ML-r²SCAN+rVV10 with HSE06 band edges gives a Se-on-Sn antisite defect (Se_Sn) in Tl2SnSe5 [I4/mcm, No. 140] (in the growth environment that most promotes this defect) (remark: further charges may be stable) a defect formation energy E^f for a mid-gap Fermi level of 0.60 eV.
an ML model of the study of a defect (r²SCAN, against HSE06's band edges, with one trapped carrier's self-interaction removed) gives interstitial H in Li2C2O4 [P21/c] (remark: further charges may be stable) an energy of formation of the defect with the Fermi energy at the gap centre, in the growth limit that favours it of 1.61 eV.
ML-r²SCAN with HSE06 band edges predicts that a Li-on-Mg substitution (Li_Mg) in magnesium chromate (MgCrO4) [R-3c, No. 167] (in the growth environment that most promotes this defect) (remark: further charges may be stable) has a defect formation energy E^f for a mid-gap Fermi level of 1.13 eV.
ML-r²SCAN with HSE06 band edges gives As on Se's site in MgZnSeS [R3m] (in the growth that favours it most) (remark: further charges may be stable) a defect formation energy E^f for a mid-gap Fermi level of 0.84 eV.
an ML model of the study of a defect (r²SCAN+rVV10, against HSE06's band edges) gives a H interstitial defect (H_i) in KLi2Bi3Se6 [C2/m, No. 12] (remark: further charges may be stable) an energy of formation of the defect with the Fermi energy at the gap centre, in the growth limit that favours it of 1.31 eV.
an ML model of the study of a defect (r²SCAN, against HSE06's band edges) predicts that a Li-on-Ca substitution (Li_Ca) in SrCaZnP2 [Cmc21, No. 36] (remark: further charges may be stable) has an energy of formation of the defect with the Fermi energy at the gap centre, in the growth limit that favours it of 0.78 eV.
an ML model of the study of a defect (r²SCAN+rVV10, against HSE06's band edges) gives interstitial Ag in Si2Se [Cmcm] (remark: further charges may be stable) an energy of formation of the defect with the Fermi energy at the gap centre, in the growth limit that favours it of 1.31 eV.
an ML model of the study of a defect (r²SCAN, against HSE06's band edges) predicts that a H interstitial defect (H_i) in scheelite lanthanum niobate (remark: further charges may be stable) has an energy of formation of the defect with the Fermi energy at the gap centre, in the growth limit that favours it of 0.94 eV.
ML-r²SCAN with HSE06 band edges gives a Hf-on-Sr antisite defect (Hf_Sr) in Ba6Sr18Hf3TiO32 [Fm-3m, No. 225] (in the growth environment that most promotes this defect) (remark: further charges may be stable) a defect formation energy E^f for a mid-gap Fermi level of -1.98 eV.
ML-r²SCAN with HSE06 band edges gives a N-on-O substitution (N_O) in zinc oxide (ZnO) [P63mc, No. 186] (in the growth environment that most promotes this defect) (remark: further charges may be stable) a defect formation energy E^f for a mid-gap Fermi level of 2.41 eV.
ML-r²SCAN+rVV10 with HSE06 band edges predicts that a Br-on-S substitution (Br_S) in AgGaP2S6 [C2, No. 5] (in the growth environment that most promotes this defect) (remark: further charges may be stable) has a defect formation energy E^f for a mid-gap Fermi level of 1.43 eV.
an ML model of the study of a defect (r²SCAN+rVV10, against HSE06's band edges) predicts that Ba on Cs's site in CsIn5Br6 [C2/m] (remark: further charges may be stable) has an energy of formation of the defect with the Fermi energy at the gap centre, in the growth limit that favours it of 0.62 eV.
ML-r²SCAN+rVV10 with HSE06 band edges predicts that the Ag vacancy (V_Ag) in La2AgInS5 [Cmc21, No. 36] (in the growth environment that most promotes this defect) (remark: further charges may be stable) has a defect formation energy E^f for a mid-gap Fermi level of 0.18 eV.
ML-r²SCAN with HSE06 band edges predicts that a C-on-P substitution (C_P) in Cu4SnP10 [R3m, No. 160] (in the growth environment that most promotes this defect) (remark: further charges may be stable) has a defect formation energy E^f for a mid-gap Fermi level of 2.12 eV.
ML-r²SCAN+rVV10 with HSE06 band edges predicts that Hf on Sr's site in SrHfSnS5 [C2/c] (in the growth that favours it most) (remark: further charges may be stable) has a defect formation energy E^f for a mid-gap Fermi level of 0.84 eV.
ML-r²SCAN with HSE06 band edges gives a Ni-on-Zn substitution (Ni_Zn) in Bi2ZnZrO6 [R3, No. 146] (in the growth environment that most promotes this defect) (remark: further charges may be stable) a defect formation energy E^f for a mid-gap Fermi level of 0.08 eV.
ML-r²SCAN with HSE06 band edges predicts that a N-on-O substitution (N_O) in Sc4In2O9 [P-3c1, No. 165] (in the growth environment that most promotes this defect) (remark: further charges may be stable) has a defect formation energy E^f for a mid-gap Fermi level of 2.80 eV.
an ML model of the study of a defect (r²SCAN, against HSE06's band edges) gives a Ni interstitial defect (Ni_i) in tellurium dioxide (TeO2) [P212121, No. 19] (remark: further charges may be stable) an energy of formation of the defect with the Fermi energy at the gap centre, in the growth limit that favours it of 1.64 eV.
an ML model of the study of a defect (r²SCAN+rVV10, against HSE06's band edges) gives an Au-on-C substitution (Au_C) in GeSi4C5 [P63mc, No. 186] (remark: further charges may be stable) an energy of formation of the defect with the Fermi energy at the gap centre, in the growth limit that favours it of 6.32 eV.
ML-r²SCAN with HSE06 band edges predicts that a N-on-O substitution (N_O) in laurionite-type barium hydroxychloride (in the growth environment that most promotes this defect) (remark: further charges may be stable) has a defect formation energy E^f for a mid-gap Fermi level of 3.20 eV.
ML-r²SCAN+rVV10 with HSE06 band edges predicts that a N-on-Se substitution (N_Se) in Mg2Cd2Te3Se [C2, No. 5] (in the growth environment that most promotes this defect) (remark: further charges may be stable) has a defect formation energy E^f for a mid-gap Fermi level of 1.75 eV.
ML-r²SCAN with HSE06 band edges predicts that a H interstitial defect (H_i) in barium bismuthate (BaBiO3) [C2/m, No. 12] (in the growth environment that most promotes this defect) (remark: further charges may be stable) has a defect formation energy E^f for a mid-gap Fermi level of 0.66 eV.
ML-r²SCAN with HSE06 band edges gives a H interstitial defect (H_i) in yttrium pentaphosphate (YP5O14) [C2/c, No. 15] (in the growth environment that most promotes this defect) (remark: further charges may be stable) a defect formation energy E^f for a mid-gap Fermi level of 1.41 eV.
an ML model of the study of a defect (r²SCAN+rVV10, against HSE06's band edges) gives a Ni-on-Mg substitution (Ni_Mg) in Mg2Sn2AsP3 [C2, No. 5] (remark: further charges may be stable) an energy of formation of the defect with the Fermi energy at the gap centre, in the growth limit that favours it of 1.60 eV.